Predictions of a model fitted to DFT for materials that may not exist (not first-principles results).

At the ML-r2SCAN+rVV10 level, melt-quenched amorphous Mg-Ga-In-O (cation ratio Mg:Ga:In = 47:41:12) (remark: a learned potential made the glass) shows a ΔE<sub>f</sub> of -2.34 eV/atom. According to ML-r2SCAN+rVV10, melt-quenched amorphous Si<sub>21.6</sub>Sr<sub>11.8</sub>B<sub>10.4</sub>Mg<sub>3.3</sub>O<sub>11.1</sub>N<sub>41.8</sub> (remark: a learned potential made the glass) has a ΔE<sub>f</sub> of -1.56 eV/atom. At the ML-r2SCAN+rVV10 level, a-Sn<sub>7</sub>In<sub>3</sub> (remark: a learned potential made the glass) shows a ΔE<sub>f</sub> of 0.08 eV/atom. According to ML-r2SCAN+rVV10, melt-quenched amorphous (Ge<sub>0.9</sub>Ti<sub>0.1</sub>)O<sub>2</sub> (remark: a learned potential made the glass) has a ΔE<sub>f</sub> of -1.85 eV/atom. According to ML-r²SCAN, amorphous cobalt-aluminum-barium (72 at.% Co, 18 at.% Al and 10 at.% Ba) (remark: a learned potential made the glass) has a ΔE<sub>f</sub> of 0.04 eV/atom. At the ML-r2SCAN+rVV10 level, melt-quenched amorphous Hf-Al-B-O (cation ratio Hf:Al:B = 57:26:17) (remark: a learned potential made the glass) shows a ΔE<sub>f</sub> of -3.42 eV/atom. At the ML-r2SCAN+rVV10 level, melt-quenched amorphous La-Al-Ba-O (cation ratio La:Al:Ba = 45:33:22) (remark: a learned potential made the glass) shows a ΔE<sub>f</sub> of -3.43 eV/atom. At the ML-r2SCAN+rVV10 level, melt-quenched amorphous Zr-Al-Ti-Hf-O (cation ratio Zr:Al:Ti:Hf = 31:24:25:20) (remark: a learned potential made the glass) shows a ΔE<sub>f</sub> of -3.49 eV/atom. At the ML-r2SCAN+rVV10 level, melt-quenched amorphous gallium-tellurium-selenium (7 at.% Ga, 24 at.% Te and 69 at.% Se) (remark: a learned potential made the glass) shows a ΔE<sub>f</sub> of -0.01 eV/atom. According to ML-r2SCAN+rVV10, melt-quenched amorphous Ga-doped ZnO (15 cation % Ga) (remark: a learned potential made the glass) has a ΔE<sub>f</sub> of -1.62 eV/atom. At the ML-r²SCAN level, melt-quenched amorphous titanium-hafnium-tungsten-boron (13 at.% Ti, 10 at.% Hf, 9 at.% W and 68 at.% B) (remark: a learned potential made the glass) shows a ΔE<sub>f</sub> of -0.42 eV/atom. At the ML-r2SCAN+rVV10 level, amorphous As22Sn28Se50 (remark: a learned potential made the glass) shows a ΔE<sub>f</sub> of -0.17 eV/atom. According to ML-r2SCAN+rVV10, melt-quenched amorphous Si-Zn-O (cation ratio Si:Zn = 74:26) (remark: a learned potential made the glass) has a ΔE<sub>f</sub> of -2.68 eV/atom. At the ML-r2SCAN+rVV10 level, melt-quenched amorphous In/Al-doped MgO (10 cation % In and 7 cation % Al) (remark: a learned potential made the glass) shows a ΔE<sub>f</sub> of -2.72 eV/atom. According to ML-r²SCAN, amorphous iron-nickel-scandium-phosphorus (57 at.% Fe, 21 at.% Ni, 11 at.% Sc and 11 at.% P) (remark: a learned potential made the glass) has a ΔE<sub>f</sub> of -0.16 eV/atom. According to ML-r2SCAN+rVV10, a-Y-Zr-O-N (cation ratio Y:Zr = 93:7, N/(N+O) = 0.05) (remark: a learned potential made the glass) has a ΔE<sub>f</sub> of -3.68 eV/atom. According to ML-r2SCAN+rVV10, melt-quenched amorphous Mg<sub>29.4</sub>P<sub>9.8</sub>Ta<sub>3.4</sub>O<sub>47</sub>N<sub>10.3</sub> (remark: a learned potential made the glass) has a ΔE<sub>f</sub> of -2.59 eV/atom. According to ML-r2SCAN+rVV10, melt-quenched amorphous Ge<sub>32.7</sub>Te<sub>5.8</sub>O<sub>30.8</sub>N<sub>30.8</sub> (remark: a learned potential made the glass) has a ΔE<sub>f</sub> of -0.88 eV/atom. According to ML-r2SCAN+rVV10, melt-quenched amorphous Si<sub>39.1</sub>Al<sub>2.5</sub>O<sub>11.7</sub>N<sub>46.8</sub> (remark: a learned potential made the glass) has a ΔE<sub>f</sub> of -1.40 eV/atom. According to ML-r2SCAN+rVV10, melt-quenched amorphous Bi-Ta-O (cation ratio Bi:Ta = 60:40) (remark: a learned potential made the glass) has a ΔE<sub>f</sub> of -2.18 eV/atom. According to ML-r²SCAN, amorphous Co47B45W8 (remark: a learned potential made the glass) has a ΔE<sub>f</sub> of -0.03 eV/atom. According to ML-r2SCAN+rVV10, melt-quenched amorphous germanium-antimony-tellurium-selenium (48 at.% Ge, 16 at.% Sb, 25 at.% Te and 11 at.% Se) (remark: a learned potential made the glass) has a ΔE<sub>f</sub> of 0.06 eV/atom. At the ML-r2SCAN+rVV10 level, melt-quenched amorphous B<sub>0.871</sub>N<sub>0.129</sub>:H (30 at.% H, 1.968 g/cm3) (remark: a learned potential made the glass) shows a ΔE<sub>f</sub> of -0.09 eV/atom. According to ML-r2SCAN+rVV10, melt-quenched amorphous Ba/P-doped SnO<sub>2</sub> (16 cation % Ba and 7 cation % P) (remark: a learned potential made the glass) has a ΔE<sub>f</sub> of -1.97 eV/atom.